Estimated by a model fitted to DFT

| Formula | Theory | Remark | Ideal work of separation (W_sep) [J/m²] |
|---|---|---|---|
| I4/mcm Mo5Si3(110) on I-42d CdSnAs2(110) | ML-estimated r2SCAN+rVV10 | this method failed a lab check: work of separation | 2.51 |
| P63/mmc Co(0001) on Pm-3n Nb3Te(111) | ML-estimated r2SCAN+rVV10 | - | 3.58 |
| fcc Cu(100) on an orthorhombic FeB(210) substrate | ML-estimated r2SCAN+rVV10 | - | 2.95 |
| R-3m Ti5Al2C3(0001) on R-3m CuRhO2(11-20) | ML-estimated r2SCAN+rVV10 | this method failed a lab check: work of separation | 5.02 |